Machine-learning estimates, not calculations

| Compound | Symmetry | System | Method | Remark | Result |
|---|---|---|---|---|---|
| β-Ga2O3 | C2/m | Si on O's site next to interstitial Fe | surrogate HSE06 | shallow levels aren't counted | (4+/5+) CTL above the VBM 1.52 eV |
| alpha-quartz SiO2 | P3221 | Lu on Si's site next to interstitial K | surrogate HSE06 | shallow levels aren't counted | (0/+) CTL above the VBM 1.22 eV |
| Si | - | silver-nitrogen pair (Ag_Si–Nᵢ) | ML-estimated HSE06 | shallow levels aren't counted | (-/0) CTL above the VBM 0.78 eV |
| α-Al₂O₃ | - | phosphorus-zirconium pair (P_O–Zr_Al) | estimated HSE06 | shallow levels aren't counted | (2+/3+) CTL above the VBM 1.56 eV |
| 4H-SiC | P63mc | P on C's site next to a vacancy of C | estimated HSE06 | shallow levels aren't counted | (0/+) CTL above the VBM 2.06 eV |
| monoclinic ZrO₂ | No. 14 | germanium-iodine pair (Ge_Zr–I_O) | ML-estimated HSE06 | shallow levels aren't counted | (3+/5+) CTL above the VBM 0.18 eV |
| monoclinic HfO₂ | No. 14 | copper-sulfur pair (Cu_Hf–S_O) | ML-HSE06 | shallow levels aren't counted | (2-/-) CTL above the VBM 3.04 eV |
| bixbyite In₂O₃ | No. 206 | arsenic-fluorine pair (As_In–Fᵢ) | surrogate HSE06 | shallow levels aren't counted | (+/2+) CTL above the VBM 0.29 eV |